Ta3Au/InGaP2(001) interface by ML-r2SCAN with HSE06 band edges (remark: this method failed a lab check) => Schottky barrier to the conduction band 0.8 eV